# Machine-learning estimates

Calculations on melt-quenched amorphous As<sub>49</sub>Se<sub>19</sub>Te<sub>22</sub>Sb<sub>10</sub> with ML-r2SCAN+rVV10 (remark: a learned potential made the glass) yield a formation energy of 0.1 eV/atom.